Machine-learning estimates, not calculations

ML-predicted r2SCAN+rVV10 gives P63/mmc Dy(10-11) on P63/mmc CrSb(10-10) an interface separation energy of 2.46 J/m^2.
ML-predicted r2SCAN+rVV10 gives a CsCl-type TiRe (100)/rhombohedral RbTbSe2 (0001) junction (remark: this method failed a lab check: work of separation) an interface separation energy of 0.62 J/m^2.
ML-predicted r2SCAN+rVV10 gives a tetragonal TiAlN2 (110) [rock salt (100)]/tetragonal MnPd (101) junction an interface separation energy of 1.83 J/m^2.
ML-predicted r2SCAN+rVV10 gives a rhombohedral RbNdS2 (10-11)/cubic SiGe (110) junction an interface separation energy of 0.77 J/m^2.
ML-predicted r2SCAN+rVV10 gives an α-Co2Si (001)/TiSi2 (010) [Cmcm] junction an interface separation energy of 4.49 J/m^2.
ML-predicted r2SCAN+rVV10 predicts that a hexagonal Pd2Ge (10-10)/CsCl-type YAg (111) junction has an interface separation energy of 3.2 J/m^2.
ML-predicted r2SCAN+rVV10 gives a MgCu2-type HfMo2 (110)/cubic PdCu3 (110) junction an interface separation energy of 4.6 J/m^2.
ML-predicted r2SCAN+rVV10 predicts that a tetragonal CuInS2 (110)/cubic CdTe (110) junction has an interface separation energy of 0.37 J/m^2.
ML-predicted r2SCAN+rVV10 gives a cubic ThN (100)/cubic YH2 (111) junction an interface separation energy of 1.17 J/m^2.
ML-predicted r2SCAN+rVV10 predicts that Pnnm PtGe2(110) on P4/nmm LaOF(100) (remark: this method failed a lab check: work of separation) has an interface separation energy of 1 J/m^2.
ML-predicted r2SCAN+rVV10 predicts that a delafossite PtCoO2 (11-20)/tetragonal CoPt (001) junction has an interface separation energy of 2.99 J/m^2.
ML-predicted r2SCAN+rVV10 predicts that a cubic RhSi (110)/MgCu2-type NdPt2 (110) junction has an interface separation energy of 3.15 J/m^2.
ML-predicted r2SCAN+rVV10 gives the Pb (111)/NbC (110) interface (remark: this method has passed no lab check, and failed one on pairs that react) a work of interfacial separation per unit area of 1.96 J/m^2.
ML-predicted r2SCAN+rVV10 gives a rhombohedral UO2F2 (0001)/tetragonal RbAlF4 (001) junction an interface separation energy of 0.15 J/m^2.
ML-predicted r2SCAN+rVV10 predicts that a cubic HfRu (110)/fcc Cu (110) junction has an interface separation energy of 3.76 J/m^2.
ML-predicted r2SCAN+rVV10 predicts that a pyroxene-type BiGaO3 (100)/cubic FeSi (100) junction has an interface separation energy of 1.84 J/m^2.